crystal & theory & result \\
\hline
rhombohedral CuAlO2(01-12)/orthorhombic BaCu2Se2(001) junction & ML-r2SCAN+rVV10 with HSE06 band edges & valence band step from BaCu2Se2 to CuAlO2 -1.18 eV \\
tetragonal WO3(001)/tetragonal CuInS2(110) junction, fit 2 & ML-r2SCAN+rVV10 with HSE06 band edges & valence band step from CuInS2 to WO3 -1.89 eV \\
P4/nmm BiOBr(001) on R-3m YOF(0001) & ML-r2SCAN+rVV10 with HSE06 band edges & valence band step from YOF to BiOBr -0.54 eV \\
cubic SiGe(110)/cubic BaSnO3(110) junction & ML-r2SCAN+rVV10 with HSE06 band edges & valence band step from BaSnO3 to SiGe 3.13 eV \\
orthorhombic K2Se3(110)/cubic Si(111) junction & ML-r2SCAN+rVV10 with HSE06 band edges & valence band step from Si to K2Se3 -0.50 eV \\
Cmcm Sr2Ta2O7(010) on Pnma YF3(010) & ML-r2SCAN+rVV10 with HSE06 band edges & valence band step from YF3 to Sr2Ta2O7 2.56 eV \\
monoclinic LuNbO4(110)/cubic NaCl(100) junction & ML-r2SCAN+rVV10 with HSE06 band edges & valence band step from NaCl to LuNbO4 0.74 eV \\
tetragonal La2O2Te(101)/cubic AgCl(110) junction & ML-r2SCAN+rVV10 with HSE06 band edges & valence band step from AgCl to La2O2Te 1.12 eV \\